Machine-learning estimates, not calculations

{"compound": "Nb(110) bonded to andalusite-structured Al2SiO5(101)", "method": "ML-r2SCAN+rVV10", "remark": "this method failed a lab check: a work of adhesion's change between two substrates", "interfacial work of separation [J m⁻²]": 1.59}
{"compound": "Zn(0001) bonded to niobium monoxide-structured NbO(110)", "method": "ML-r2SCAN+rVV10", "remark": "this method has passed no lab check, and failed one on pairs that react", "interfacial work of separation [J m⁻²]": 2.25}
{"compound": "Pnma Cr3C2(001) on I-4 Cu2ZnSnSe4(100)", "method": "ML-r2SCAN+rVV10", "remark": "this method failed a lab check: work of separation", "interfacial work of separation [J m⁻²]": 2.38}
{"compound": "orthorhombic KAuO2(001)/rhombohedral RbHoS2(0001)", "method": "ML-r2SCAN+rVV10", "interfacial work of separation [J m⁻²]": 0.44}
{"compound": "tetragonal Ni3P(110)/rhombohedral RbNdSe2(10-14)", "method": "ML-r2SCAN+rVV10", "remark": "this method failed a lab check: work of separation", "interfacial work of separation [J m⁻²]": 0.93}
{"compound": "cubic Li2Se(111)/rhombohedral Bi2Se3(0001)", "method": "ML-r2SCAN+rVV10", "interfacial work of separation [J m⁻²]": 0.37}
{"compound": "R-3 NaBiO3(0001) on R-3c GaF3(0001)", "method": "ML-r2SCAN+rVV10", "interfacial work of separation [J m⁻²]": 0.42}
{"compound": "tetragonal NbAs(001)/hexagonal SrAg5(0001)", "method": "ML-r2SCAN+rVV10", "interfacial work of separation [J m⁻²]": 2.69}
{"compound": "D03 LaMg3(100)/orthorhombic Gd3NbO7(010)", "method": "ML-r2SCAN+rVV10", "remark": "this method failed a lab check: work of separation", "interfacial work of separation [J m⁻²]": 1.46}
{"compound": "monoclinic Ir4Si5(10-1)/fcc Rh(111)", "method": "ML-r2SCAN+rVV10", "interfacial work of separation [J m⁻²]": 4.25}
{"compound": "I4/mmm Ba3In2O6(001) on I4/mmm Sr2ZnN2(001)", "method": "ML-r2SCAN+rVV10", "interfacial work of separation [J m⁻²]": 0.78}
{"compound": "Fm-3m Ca(111) on Pnnm InS(010)", "method": "ML-r2SCAN+rVV10", "remark": "this method failed a lab check: work of separation", "interfacial work of separation [J m⁻²]": 2.45}
{"compound": "hexagonal Sr(0001)/fluorite CaF2(111)", "method": "ML-r2SCAN+rVV10", "remark": "this method failed a lab check: work of separation", "interfacial work of separation [J m⁻²]": 0.36}
{"compound": "bcc Na(100)/orthorhombic BaZnF4(010)", "method": "ML-r2SCAN+rVV10", "remark": "this method failed a lab check: work of separation", "interfacial work of separation [J m⁻²]": 0.52}
{"compound": "Pa-3 CuS2(110) on Fm-3m Co(110)", "method": "ML-r2SCAN+rVV10", "interfacial work of separation [J m⁻²]": 3.07}
{"compound": "cubic ZrRh3(110)/TaN(10-11) (P-6m2)", "method": "ML-r2SCAN+rVV10", "interfacial work of separation [J m⁻²]": 5.01}
{"compound": "tetragonal Ti5Si4(101)/monoclinic LaVO4(001)", "method": "ML-r2SCAN+rVV10", "remark": "this method failed a lab check: work of separation", "interfacial work of separation [J m⁻²]": 1.34}
{"compound": "L12 ScRh3(110)/olivine-type Ca2GeO4(010)", "method": "ML-r2SCAN+rVV10", "remark": "this method failed a lab check: work of separation", "interfacial work of separation [J m⁻²]": 1.62}
{"compound": "tetragonal ThOS(001)/cubic NaCl(100)", "method": "ML-r2SCAN+rVV10", "interfacial work of separation [J m⁻²]": 0.61}
{"compound": "orthorhombic FeAl3Si2(110)/tetragonal Mo3B2(110)", "method": "ML-r2SCAN+rVV10", "interfacial work of separation [J m⁻²]": 4.41}
{"compound": "CsCl-type YbPd(111)/rhombohedral In6WO12(0001)", "method": "ML-r2SCAN+rVV10", "remark": "this method failed a lab check: work of separation", "interfacial work of separation [J m⁻²]": 1.82}
{"compound": "tetragonal Nb4O5(100)/tetragonal AgInS2(110)", "method": "ML-r2SCAN+rVV10", "remark": "this method failed a lab check: work of separation", "interfacial work of separation [J m⁻²]": 2.08}
{"compound": "CrB-type TaB(111)/tetragonal Ti2N(110)", "method": "ML-r2SCAN+rVV10", "interfacial work of separation [J m⁻²]": 4.27}
{"compound": "cubic LaSn3(110)/rhombohedral Al2O3(01-12)", "method": "ML-r2SCAN+rVV10", "remark": "this method failed a lab check: work of separation", "interfacial work of separation [J m⁻²]": 0.79}
{"compound": "Pmc21 AlInN2(010) [wurtzite (10-10)] on P2/c InTaO4(010)", "method": "ML-r2SCAN+rVV10", "interfacial work of separation [J m⁻²]": 2.31}
{"compound": "P212121 GeF2(100) on Pmc21 AlGaN2(100) [wurtzite (11-20)]", "method": "ML-r2SCAN+rVV10", "interfacial work of separation [J m⁻²]": 1.39}
{"compound": "P63/mmc Hf(10-11) on P42/mnm CoGa3(100)", "method": "ML-r2SCAN+rVV10", "interfacial work of separation [J m⁻²]": 3.53}
{"compound": "P4132 Mo3Al2C(100) on I41/a HfGeO4(001)", "method": "ML-r2SCAN+rVV10", "remark": "this method failed a lab check: work of separation", "interfacial work of separation [J m⁻²]": 2.12}
{"compound": "ZrSi2-type HfGe2(001)/cubic YH2(110)", "method": "ML-r2SCAN+rVV10", "interfacial work of separation [J m⁻²]": 1.79}
{"compound": "Fd-3m YRh2(100) on I4/mmm Sr4P2O(001)", "method": "ML-r2SCAN+rVV10", "remark": "this method failed a lab check: work of separation", "interfacial work of separation [J m⁻²]": 1.84}
{"compound": "hexagonal Mg(10-10)/hexagonal AuSn(10-11)", "method": "ML-r2SCAN+rVV10", "interfacial work of separation [J m⁻²]": 1.92}
{"compound": "orthorhombic Ti9Se2(010)/orthorhombic Ca2SiO4(100)", "method": "ML-r2SCAN+rVV10", "remark": "this method failed a lab check: work of separation", "interfacial work of separation [J m⁻²]": 1.24}